Surrogate-model predictions for possibly hypothetical materials.

We ran ML-r²SCAN + spin-orbit coupling on Hf2Pt2GaSb in I-42d and found that its spin-splitting energy ΔE (CB) is 9 meV. We ran ML-r²SCAN + spin-orbit coupling on triclinic C9H9ClCuN5 in P-1, No. 2 and found that its spin-splitting energy ΔE (CB) is 0 meV. We ran ML-r²SCAN + spin-orbit coupling on La2Be6As3P3 in P-1 and found that its spin-splitting energy ΔE (CB) is 0 meV. We ran ML-r²SCAN + spin-orbit coupling on monoclinic CsKWS4 in P2_1/m, No. 11 and found that its spin-splitting energy ΔE (CB) is 0 meV. When orthorhombic RbLi2BS3 in Pnma, No. 62 is calculated with ML-r²SCAN + spin-orbit coupling, the spin-splitting energy ΔE (CB) is 0 meV. When rhombohedral NaCa3TaO6 in R-3c, No. 167 is calculated with ML-r²SCAN + spin-orbit coupling, the spin-splitting energy ΔE (CB) is 0 meV. When triclinic Cd2Hg4P2IrBrCl2 in P-1, No. 2 is calculated with ML-r²SCAN + spin-orbit coupling, the spin-splitting energy ΔE (CB) is 0 meV. We ran ML-r²SCAN + spin-orbit coupling on monoclinic Rb2Li2CeSe4 in C2/m, No. 12 and found that its spin-splitting energy ΔE (CB) is 0 meV. We ran ML-r²SCAN + spin-orbit coupling on monoclinic ordered Hf0.5Ti0.5S2 in P2/m, No. 10 and found that its spin-splitting energy ΔE (CB) is 0 meV. We ran ML-r²SCAN + spin-orbit coupling on orthorhombic AgTeO2(IO3) in Pbcn, No. 60 and found that its spin-splitting energy ΔE (CB) is 0 meV. We ran ML-r²SCAN + spin-orbit coupling on orthorhombic KMgPO4 in Pnma, No. 62 and found that its spin-splitting energy ΔE (CB) is 0 meV. We ran ML-r²SCAN + spin-orbit coupling on C8H10N8Te2 in P21/c and found that its spin-splitting energy ΔE (CB) is 0 meV.